ML-r2SCAN+rVV10 gives Bi4SrAl (#6) a C44 of 14 GPa. ML-r2SCAN gives SnCoLa2Ca (#123) a C44 of 31 GPa.